Machine-learning estimates, not calculations

β-Ga2O3, Ga on O's site next to Sc on Ga's site by ML-HSE06 => binding energy of the pair in charge state -1 -0.1 eV
monoclinic HfO2 (P21/c), interstitial Cu next to interstitial N by ML-predicted HSE06 => charge-neutral pair binding energy 3.28 eV
4H-SiC, In_Si-Fe_i pair by estimated HSE06 => equilibrium binding energy at mid-gap 0.71 eV
theta-Al2O3, nearest-neighbor pair of interstitial Cl and As at an Al site by ML-predicted HSE06 => binding energy of the neutral pair 0.92 eV